Task: estimate the ML-hybrid DFT (HSE06) result for C₂₈H₄₆Pa₂N₄ (P1̄).
Answer: estimated band gap 3.0 eV